Machine-learning estimates, not calculations

Task: estimate the surrogate r²SCAN+rVV10 result for a LaBi(100)/ZnTe(110) junction (remark: this method failed a lab check: work of separation).
Answer: interface separation energy 0.46 J m-2

Q: What does surrogate r²SCAN+rVV10 give for an Ag(111)/NaHoS2(10-11) junction (remark: this method failed a lab check: work of separation)?
A: The interface separation energy is 0.8 J m-2.

Task: estimate the surrogate r²SCAN+rVV10 result for an YIr2(110)/PbSe(110) junction (remark: this method failed a lab check: work of separation).
Answer: interface separation energy 2.21 J m-2

Q: What does surrogate r²SCAN+rVV10 give for Fm-3m ScS(100) on Fd-3m MgIn2S4(100) (remark: this method failed a lab check: work of separation)?
A: The interface separation energy is 1.11 J m-2.

Task: estimate the surrogate r²SCAN+rVV10 result for a TaN(11-20) (P-62m)/WC(10-10) junction.
Answer: interface separation energy 2.42 J m-2

Task: estimate the surrogate r²SCAN+rVV10 result for Fm-3m Ag(100) on Fd-3m MgRh2O4(100) (remark: this method failed a lab check: work of separation).
Answer: interface separation energy 1.57 J m-2

Q: What does surrogate r²SCAN+rVV10 give for a Ta(100)/LaPd3(100) junction?
A: The interface separation energy is 4.72 J m-2.

Q: What does surrogate r²SCAN+rVV10 give for a TaO2(110)/Mg(0001) junction?
A: The interface separation energy is 1.91 J m-2.

Q: What does surrogate r²SCAN+rVV10 give for a RuTe2(110)/ZnF2(100) junction?
A: The interface separation energy is 0.56 J m-2.

Task: estimate the surrogate r²SCAN+rVV10 result for a Sc2C(0001)/TiRu(110) junction.
Answer: interface separation energy 3.58 J m-2

Task: estimate the surrogate r²SCAN+rVV10 result for a Ba3GeO(010)/RbLaO2(10-14) junction.
Answer: interface separation energy 0.65 J m-2

Q: What does surrogate r²SCAN+rVV10 give for a HoN(100)/CaCd2Sb2(0001) junction?
A: The interface separation energy is 0.72 J m-2.

Task: estimate the surrogate r²SCAN+rVV10 result for a NiSi2(110)/RuO2(100) junction.
Answer: interface separation energy 2.76 J m-2

Task: estimate the surrogate r²SCAN+rVV10 result for a Na(100)/CrO2(100) junction.
Answer: interface separation energy 2.13 J m-2

Task: estimate the surrogate r²SCAN+rVV10 result for a ZrB12(100)/In(110) junction.
Answer: interface separation energy 2.02 J m-2

Q: What does surrogate r²SCAN+rVV10 give for a ScTe(10-10)/NiAl(110) junction?
A: The interface separation energy is 0.98 J m-2.